Predictions of a model fitted to DFT for real and hypothetical materials

Q: What does ML-DFT-r2SCAN give for RbTi6C4Se4 (P21/m)?
A: The estimated energy gap is 0.00 eV.

Task: estimate the ML-DFT-r2SCAN result for RhLa2Se (P63/mmc).
Answer: estimated energy gap 0.00 eV

Q: What does ML-DFT-r2SCAN give for Nd2YB3O9 (C2/c) (remark: 4f levels left out)?
A: The estimated energy gap is 5.59 eV.

Q: What does ML-DFT-r2SCAN give for In3Zr5Mg (P63/mcm)?
A: The estimated energy gap is 0.00 eV.